Neural-network predictions for materials that may not exist (not calculations):

When AlHF2 in Cc is calculated with ML-r2SCAN, the shear modulus G is 53 GPa.
When the (101) facet of MoRu3V12 in P4/mmm is calculated with ML-PBEsol, the γ_surf is 3.3 J/m².
When Al4Co5Sn in R3m is calculated with ML-r2SCAN, the shear modulus G is 105 GPa.
We ran ML-r2SCAN+rVV10 on Ir(001) on top of fluorite-type BaF2(111) (remark: this method failed a lab check) and found that its W_sep is 0.7 J/m².